# Learned estimates of DFT results for possibly hypothetical materials

[ML-r²SCAN+rVV10] H28C20INO5 (space group P-1): energy separation to the next conduction band = 0.1 eV